formula & space group & theory & result \\
\hline
In4CuAg3Te8 & P-4 & ML-r²SCAN+rVV10 & hole effective mass mp* 0.51 m_0 \\
orthorhombic perovskite GaSmO3 & - & ML-r²SCAN+U & hole effective mass mp* 2.77 m_0 \\
HfFeMnN3 & Cm & ML-DFT (r2SCAN) & hole effective mass mp* 2.37 m_0 \\
Y2CaH8 & Immm & ML-DFT (r2SCAN) & hole effective mass mp* 0.40 m_0 \\
Ba10SrBiAs6HO5 & P1 & ML-DFT (r2SCAN) & hole effective mass mp* 1.39 m_0 \\
Cs2CoWO6 & P-3m1 & ML-DFT (r2SCAN) & hole effective mass mp* 6.4 m_0 \\
Li3Np3Zn3Ag2Br3F20 & P42mc & ML-DFT (r2SCAN) & hole effective mass mp* 13.1 m_0 \\
Y2SnGe2P2O13 & R3 & ML-r²SCAN+rVV10 & hole effective mass mp* 5.2 m_0 \\
Li2K3Cs6F11 & R32 & ML-DFT (r2SCAN) & hole effective mass mp* 7.9 m_0 \\
Mg3Ca2SrO6 & R-3m & ML-HSE06 with spin-orbit coupling where it matters, averaged at 300 K, over all directions & direction-averaged hole mass from HSE06 1.48 m_0 \\
CrAgAsPSe6 & C2 & ML-r²SCAN+rVV10 & hole effective mass mp* 1.12 m_0 \\
C12H28N2O4Pd & P-1 & ML-DFT (r2SCAN) & hole effective mass mp* 25.7 m_0 \\